A fitted model's guesses for real and hypothetical materials

- In16Cd3MgSb16Se4 (Pnc2), for T = 300 K: ML-r2SCAN+rVV10 100 × κC/(κP + κC) 2.9